Machine-learning estimates, not calculations

monoclinic ZrO2 (P21/c), Ge on Zr's site next to W on Zr's site / ML-estimated hybrid DFT (HSE06) / pair binding energy (> 0 is attractive) for (Ge_Zr-W_Zr)⁻¹ formed from Ge_Zr⁻² + W_Zr⁺¹ 0.57 eV
beta-silicon nitride, Si self-interstitial paired with Ca at the Si position / ML-hybrid DFT (HSE06) / pair binding energy (> 0 is attractive) for (Ca_Si-Si_i)⁻⁴ formed from Ca_Si⁻² + Si_i⁻² -0.87 eV
4H-SiC (P63mc), P on C's site next to a vacancy of C / ML-hybrid DFT (HSE06) / pair binding energy (> 0 is attractive) for Fermi level at the conduction band minimum 1.9 eV
diamond cubic silicon, substitutional Sc paired with substitutional Au / surrogate hybrid DFT (HSE06) / pair binding energy (> 0 is attractive) for Fermi level at the conduction band minimum 0.74 eV
zincblende gallium phosphide (F-43m, #216), vacancy on the P sublattice paired with C at the Ga position / ML-predicted hybrid DFT (HSE06) / pair binding energy (> 0 is attractive) for Fermi level at the conduction band minimum 1.19 eV
HfO2 (Pca21), Al on Hf's site next to interstitial N / ML-hybrid DFT (HSE06) (remark: shallow levels aren't counted) / transition level ε(+1/0) measured from the VBM 2.56 eV
zirconium silicate (ZrSiO4) (I41/amd, #141), Sr at the Zr position paired with Ca at the Si position / ML-predicted hybrid DFT (HSE06) / pair binding energy (> 0 is attractive) for neutral pair from neutral constituents 1.51 eV
theta-alumina (C2/m, #12), N at the O position paired with Cl at the O position / surrogate hybrid DFT (HSE06) / pair binding energy (> 0 is attractive) for Fermi level at the conduction band minimum 0.24 eV
ZB gallium arsenide, S at the As position paired with Ge at the Ga position / surrogate hybrid DFT (HSE06) / pair binding energy (> 0 is attractive) for Fermi level at the valence band maximum -0.58 eV
wurtzite ZnO (P63mc), Ba on Zn's site next to Li on Zn's site / estimated hybrid DFT (HSE06) / pair binding energy (> 0 is attractive) for (Ba_Zn-Li_Zn)⁰ formed from Ba_Zn⁰ + Li_Zn⁰ 0.53 eV
bixbyite yttrium oxide, interstitial Ti diffusion, 3+ charge state / ML-DFT (r2SCAN) / migration barrier 1.95 eV
anatase titanium dioxide, vacancy-assisted diffusion of substitutional F on O sites, 1+ charge state / ML-predicted DFT (r2SCAN) / migration barrier 2.29 eV